Calculated results with some random noise added

Crystal & Symmetry & Case & Method & Remark & Result \\
\hline
hexagonal lanthanum sesquioxide & - & Al-Hf pair (Al_La–Hf_La) & approximate HSE06 & the host may rearrange around Al_La–Hf_La(+2) & E(2+/+) - E_VBM 0.61 eV \\
magnesium monoxide & Fm-3m & Na-vacancy pair (Na_Mg–V_Mg) & approximate HSE06 & - & E(+/0) - E_VBM 0.07 eV \\
4H-carborundum & - & Ge-O pair (Ge_Si–O_i) & approximate HSE06 & - & E(+/0) - E_VBM 0.32 eV \\
cubic diamond (carbon) & - & N-S pair (N_C–S_C) & approximate HSE06 & N_C–S_C(-1) has rearranged away from the named sites; N_C–S_C(-2) has rearranged away from the named sites; at or just beyond a band edge in HSE06 & E(-/2-) - E_VBM 5.5 eV \\